crystal & space group & method & E(VB) − E(VB−1) [eV] \\
\hline
tetragonal BaIF & #129 & ML-r²SCAN+rVV10 & 0.00 \\